| Crystal | Space group | Theory | Formation energy [eV per atom] |
|---|---|---|---|
| BiCsCu$_{2}$P$_{3}$Se$_{3}$ | Pca2$_{1}$ | ML-r²SCAN+rVV10 | -0.39 |